Estimates for ideal, clean interfaces

Within ML-predicted r2SCAN+rVV10, Ti2GaN(0001) on top of CuAl(11-2) is found to have a work of separation of 4.06 J/m².
Within ML-predicted r2SCAN+rVV10, lithium bromide (110) on top of manganese titanate (01-12) is found to have a work of separation of 0.65 J/m².
sodium(110) on top of cubic copper(I) iodide (100) was studied in ML-predicted r2SCAN+rVV10 (remark: this method failed a lab check: work of separation), where its work of separation equals 0.38 J/m².
Within ML-predicted r2SCAN+rVV10, P-3m1 Ni2In3(01-11) on Fm-3m VN(100) is found to have a work of separation of 1.18 J/m².
Within ML-predicted r2SCAN+rVV10, Fd-3m LiZn(111) on F-43m AlP(111)A (remark: this method failed a lab check: work of separation) is found to have a work of separation of 1.47 J/m².
NbPd3(101) on top of Pd5B2(100) was studied in ML-predicted r2SCAN+rVV10, where its work of separation equals 4.47 J/m².
Within ML-predicted r2SCAN+rVV10, Nb5N6(10-12) on top of aluminum fluoride (01-12) (remark: this method failed a lab check: work of separation) is found to have a work of separation of 1.08 J/m².
vanadium aluminum carbide (10-10) on top of Al5C3N(0001) was studied in ML-predicted r2SCAN+rVV10 (remark: this method failed a lab check: work of separation), where its work of separation equals 1.07 J/m².
Within ML-predicted r2SCAN+rVV10, P4/mmm PdHg(101) on I41/amd YSi2(103) is found to have a work of separation of 2.09 J/m².
Within ML-predicted r2SCAN+rVV10, zirconium dichloride (0001) on top of zinc metasilicate (010) is found to have a work of separation of 0.26 J/m².
Within ML-predicted r2SCAN+rVV10, Pmmn RuB2(100) on Pm-3m LaZn(111) is found to have a work of separation of 3.13 J/m².
Within ML-predicted r2SCAN+rVV10, Pmmn Cu3Al(001) on Fm-3m ThN(100) is found to have a work of separation of 2.33 J/m².
trivanadium silicide (110) on top of nickel disilicide (110) was studied in ML-predicted r2SCAN+rVV10, where its work of separation equals 4.43 J/m².
Within ML-predicted r2SCAN+rVV10, P6/mmm YCu5(0001) on Fm-3m Ca(111) is found to have a work of separation of 2.1 J/m².
ditantalum silicide (112) on top of TiTc(111) was studied in ML-predicted r2SCAN+rVV10, where its work of separation equals 5 J/m².
dysprosium oxytelluride (103) on top of indium arsenide (110) was studied in ML-predicted r2SCAN+rVV10, where its work of separation equals 0.58 J/m².
Within ML-predicted r2SCAN+rVV10, Pm-3m ScAl3(100) on Pa-3 PdSb2(100) is found to have a work of separation of 1.7 J/m².
Within ML-predicted r2SCAN+rVV10, HoHg(111) on top of LaGa2(0001) is found to have a work of separation of 2.44 J/m².
TmMg(100) on top of Bi2Te2S(0001) was studied in ML-predicted r2SCAN+rVV10 (remark: this method failed a lab check: work of separation), where its work of separation equals 2.31 J/m².
Within ML-predicted r2SCAN+rVV10, LaRh2(110) on top of FeNi(100) is found to have a work of separation of 3.57 J/m².
Within ML-predicted r2SCAN+rVV10, titanium diboride (10-11) on top of germanium selenide (100) (remark: this method failed a lab check: work of separation) is found to have a work of separation of 1.39 J/m².
SrTl(110) on top of lanthanum oxysulfide (01-11) was studied in ML-predicted r2SCAN+rVV10 (remark: this method failed a lab check: work of separation), where its work of separation equals 0.77 J/m².
Within ML-predicted r2SCAN+rVV10, platinum diselenide (0001) on top of magnesium fluoride (110) (remark: this method failed a lab check: work of separation) is found to have a work of separation of 0.25 J/m².
Within ML-predicted r2SCAN+rVV10, Ti5Te4(110) on top of titanium monoboride (001) is found to have a work of separation of 1.84 J/m².
potassium tetrafluoroaluminate (001) on top of barium trisulfide (001) was studied in ML-predicted r2SCAN+rVV10, where its work of separation equals 0.17 J/m².
Fm-3m TaN(100) on Fm-3m DyH2(110) was studied in ML-predicted r2SCAN+rVV10, where its work of separation equals 1.83 J/m².
Within ML-predicted r2SCAN+rVV10, the calcium(001)–BaO-terminated barium titanate (001) interface (remark: this method failed a lab check: a work of adhesion's change between two substrates) is found to have a work of separation of 0.56 J/m².
Within ML-predicted r2SCAN+rVV10, thallium(0001) on top of vanadium nitride (100) is found to have a work of separation of 0.88 J/m².
P-3m1 BaMg2Bi2(10-11) on I4/mmm Ba2PbO4(112) was studied in ML-predicted r2SCAN+rVV10, where its work of separation equals 1.31 J/m².
Within ML-predicted r2SCAN+rVV10, lanthanum tristannide (110) on top of tellurium trioxide (01-12) (remark: this method failed a lab check: work of separation) is found to have a work of separation of 3.88 J/m².
Fd-3m Ge(100) on F-43m AlAs(100) was studied in ML-predicted r2SCAN+rVV10, where its work of separation equals 1.57 J/m².
Within ML-predicted r2SCAN+rVV10, V3Sn(111) on top of yttrium phosphate (100) (remark: this method failed a lab check: work of separation) is found to have a work of separation of 1.32 J/m².